Properties predicted by machine learning for real and hypothetical materials (not first-principles results).

With ML-r2SCAN, we obtain for Sc<sub>6</sub>GaTe<sub>2</sub> (P-62m) an elastic constant (C12) of 51 GPa. Calculations on Ba<sub>3</sub>BiCd<sub>4</sub> (P4/mmm) with ML-r2SCAN yield an elastic constant (C12) of 20 GPa. With ML-r2SCAN, we obtain for RuAg<sub>3</sub> (C2/m) an elastic constant (C12) of 97 GPa. With ML-r2SCAN, we obtain for sodium thiophosphate (Na<sub>3</sub>PS<sub>4</sub>) (R3c) an elastic constant (C12) of 17 GPa. With ML-r2SCAN, we obtain for BaCdPdO<sub>3</sub> (Imm2) an elastic constant (C12) of 66 GPa. Calculations on AsSF<sub>3</sub> (P2<sub>1</sub>/c) with ML-r²SCAN+U yield an elastic constant (C12) of 6 GPa. With ML-r2SCAN, we obtain for Co2ReGe (F-43m) an elastic constant (C12) of 227 GPa. With ML-r2SCAN, we obtain for lithium orthoniobate (Li<sub>3</sub>NbO<sub>4</sub>) (C2/c) an elastic constant (C12) of 59 GPa.